Rough figures, taken from calculations and perturbed at random.

Checked the approximate r2SCAN+rVV10 work per unit area to rigidly separate the interface for the RuAl(110)/ML TiS3 contact (remark: the sheet didn't stay whole) and got about 3.0 J/m².
Turning to the Mo(110)/ML WS2 contact, the approximate r2SCAN+rVV10 work per unit area to rigidly separate the interface amounts to about 1.4 J/m².
Result for the Ru(10-10)/ML PdSe2 contact (remark: the sheet didn't stay whole), approximate r2SCAN+rVV10 level, work per unit area to rigidly separate the interface: about 4.53 J/m².
For SrY/a-SiO2 (remark: a learned potential made the glass), approximate r²SCAN gives the unrelaxed W_ad as about 2.75 J/m².
With the approximate r2SCAN+rVV10 functional, the work per unit area to rigidly separate the interface for the Al(111)/ML BiOCl contact works out to 0.46 J/m².
If approximate r²SCAN is used for Lu3In/a-SiO2 (remark: a learned potential made the glass), the resulting unrelaxed W_ad is 2.13 J/m².
According to approximate r²SCAN, the unrelaxed W_ad for HfW/a-SiO2 (remark: a learned potential made the glass) equals 2.9 J/m².
System: largely disordered W3La on amorphous HfO2 (remark: a learned potential made the glass); functional: approximate r²SCAN; unrelaxed W_ad: about 2.76 J/m².
Question: For crystalline NbYN2/a-Al2O3, interfacial oxygen 7 nm⁻² (remark: a learned potential made the glass), what is the unrelaxed W_ad in approximate r²SCAN? Answer: 4.1 J/m².
For crystalline Pt3Au/a-Al2O3, interfacial oxygen 2 nm⁻² (remark: a learned potential made the glass), the unrelaxed W_ad expected from approximate r²SCAN is 0.92 J/m².
For PbPd/a-ZrO2 (remark: a learned potential made the glass), approximate r²SCAN gives the unrelaxed W_ad as about 0.0 J/m².
At the approximate r2SCAN+rVV10 level, the work per unit area to rigidly separate the interface for the ZrSiTe/ML GeSe contact is 0.96 J/m².
Q: What is the approximate r²SCAN unrelaxed W_ad for crystalline NiW/a-HfSiO4 (remark: a learned potential made the glass)? A: 2.21 J/m².
Estimated unrelaxed W_ad for largely disordered BeW/a-HfSiO4, interfacial oxygen 2 nm⁻² (remark: a learned potential made the glass) (approximate r²SCAN): about 2.51 J/m².
The table lists the approximate r²SCAN unrelaxed W_ad for Be3Sn/a-HfO2 (remark: a learned potential made the glass) as 2.51 J/m².
The approximate r2SCAN+rVV10 number for the work per unit area to rigidly separate the interface of the VSe2/ML phosphorene contact is 0.18 J/m².
Based on approximate r2SCAN+rVV10, the work per unit area to rigidly separate the interface for the TiTe2/ML MoS2 contact is estimated at 0.04 J/m².
